YRhPd<sub>2</sub>Ga<sub>4</sub> (R-3m) / ML-r2SCAN / imaginary part of the interband dielectric function at 0.5 eV: 53
SiNiPdIr (I-4m2) / ML-r2SCAN / imaginary part of the interband dielectric function at 0.5 eV: 58
Ca<sub>2</sub>Ni<sub>5</sub>Zn<sub>4</sub> (C2/m) / ML-r2SCAN / imaginary part of the interband dielectric function at 0.5 eV: 86
Zr<sub>7</sub>TaC<sub>8</sub> (Fm-3m) / ML-r2SCAN / imaginary part of the interband dielectric function at 0.5 eV: 12.9
Ti<sub>9</sub>Ag<sub>3</sub>Sn<sub>4</sub>Ge<sub>8</sub>Pd<sub>3</sub>Au<sub>9</sub> (P4mm) / ML-r2SCAN / imaginary part of the interband dielectric function at 0.5 eV: 54
Ga<sub>3</sub>Ni<sub>2</sub>Mo<sub>9</sub>Rh<sub>4</sub> (P3m1) / ML-r2SCAN / imaginary part of the interband dielectric function at 0.5 eV: 89
CaPd<sub>4</sub>Ga<sub>2</sub> (P4<sub>2</sub>/mnm) / ML-r2SCAN / imaginary part of the interband dielectric function at 0.5 eV: 58
Y<sub>2</sub>CSe (I4<sub>1</sub>/amd) / ML-r2SCAN / imaginary part of the interband dielectric function at 0.5 eV: 7.8
Sc<sub>4</sub>PdGa<sub>3</sub> (P4/mmm) / ML-r2SCAN / imaginary part of the interband dielectric function at 0.5 eV: 33.2
Pr<sub>5</sub>Al<sub>4</sub>Ni<sub>10</sub>Ge<sub>6</sub> (I4/mmm) / ML-r2SCAN / imaginary part of the interband dielectric function at 0.5 eV: 78
Ag<sub>7</sub>Zn<sub>5</sub>Al (Imm2) / ML-r2SCAN / imaginary part of the interband dielectric function at 0.5 eV: 101
Rh<sub>3</sub>CuS<sub>2</sub> (P4/mmm) / ML-r2SCAN / imaginary part of the interband dielectric function at 0.5 eV: 38.6